Machine-learning estimates, not calculations

Formula & Functional & Work of separation W_sep [J m-2] \\
\hline
cubic AgBr(100) on top of tetragonal SrHBr(001) & ML-estimated r²SCAN+rVV10 & 0.58 \\